Rough figures, taken from calculations and perturbed at random

C-type Y2O3, defect pair of an Al-on-Y substitution and a N-on-O substitution | approximate hybrid DFT (HSE06) | charge-state transition level (3+/2+) referenced to the VBM: 1.72 eV